Rough figures, taken from calculations and perturbed at random

crystal; system; theory; remark; result
diamond cubic Si; extra F atom between lattice sites adjacent to substitutional Ge on the Si site; approximate HSE06; -; Fermi-level-dependent binding energy at the valence band's top -0.16 eV
baddeleyite-type HfO2; Ca_Hf substitution paired with substitutional Y on the Hf sublattice; approximate HSE06; "the host may rearrange around Ca_Hf–Y_Hf(0); the host may rearrange around Ca_Hf(0)"; binding energy (positive if they attract) (Ca_Hf(0) + Y_Hf(0) → Ca_Hf–Y_Hf(0)) 0.75 eV